Cd₂Y₂Sb₂C (I4/mmm) by ML-r2SCAN → rms Fermi velocity 4.93 ×10⁵ m/s
Ti3AuH3 (Pm-3n) by ML-r2SCAN → rms Fermi velocity 2.96 ×10⁵ m/s
ZnBa₂Si₃ (Fmmm) by ML-r2SCAN → rms Fermi velocity 3.91 ×10⁵ m/s
FeCrSb₃ (C2/m) by ML-r2SCAN → rms Fermi velocity 2.96 ×10⁵ m/s
Ti4Y2Al3C3 (C2/c) by ML-r2SCAN → rms Fermi velocity 3.14 ×10⁵ m/s
Pt₄Pd₄CuNb₂Mg₆Ba₂ (P4/nmm) by ML-r2SCAN → rms Fermi velocity 4.08 ×10⁵ m/s
Co₄Zr₃Sc (Pmmm) by ML-r2SCAN → rms Fermi velocity 5.20 ×10⁵ m/s
ordered Ba₀.₇₅Sr₀.₂₅Mg (P4/mmm) by ML-r2SCAN → rms Fermi velocity 4.76 ×10⁵ m/s
Ti4VBi2 (P63cm) by ML-r2SCAN → rms Fermi velocity 1.66 ×10⁵ m/s
CrTi₃C (Cmcm) by ML-r2SCAN → rms Fermi velocity 1.82 ×10⁵ m/s
LaY4In6Pd8Rh7 (Cm) by ML-r2SCAN → rms Fermi velocity 4.18 ×10⁵ m/s
SrCa14Hf (P1) by ML-r2SCAN → rms Fermi velocity 2.25 ×10⁵ m/s
Y2Ga3Si (Pmm2) by ML-r2SCAN → rms Fermi velocity 6.74 ×10⁵ m/s
IrCrZr₂N (P4/mmm) by ML-r2SCAN → rms Fermi velocity 4.09 ×10⁵ m/s
Fe₆Si₂N (I4/mmm) by ML-r2SCAN → rms Fermi velocity 2.35 ×10⁵ m/s
Hf3PtC2 (P63/mmc) by ML-r2SCAN → rms Fermi velocity 4.65 ×10⁵ m/s